Estimated by a model fitted to DFT

ML-estimated r2SCAN+rVV10 predicts that orthorhombic Y3Ge4 (001) deposited on rhombohedral ZnSnO3 (11-20) (remark: this method failed a lab check: work of separation) has a work of separation per unit area of 2.24 J/m^2.
ML-estimated r2SCAN+rVV10 gives P4/mmm Ba2Nb5O9(001) on P4/mbm Mo3B2(201) a work of separation per unit area of 1.72 J/m^2.
ML-estimated r2SCAN+rVV10 gives orthorhombic NiGe (001) deposited on hexagonal Ta2AlC (0001) a work of separation per unit area of 4.01 J/m^2.
ML-estimated r2SCAN+rVV10 gives Pm-3m NbO(100) on P42/mnm SnO2(100) (remark: this method failed a lab check: work of separation) a work of separation per unit area of 3.68 J/m^2.
ML-estimated r2SCAN+rVV10 gives P42/nmc HfO2(100) on P-3m1 La2O2Se(0001) a work of separation per unit area of 2.01 J/m^2.
ML-estimated r2SCAN+rVV10 predicts that cubic Ti3AlC (100) deposited on tetragonal V3S (100) has a work of separation per unit area of 3.38 J/m^2.
ML-estimated r2SCAN+rVV10 predicts that Fd-3m LaNi2(110) on Fd-3m MgCu2(110) has a work of separation per unit area of 3.1 J/m^2.
ML-estimated r2SCAN+rVV10 gives Li(110) on WO2(111) (tugarinovite structure) (remark: this method has passed no lab check, and failed one on pairs that react) an interface separation energy of 1.9 J/m^2.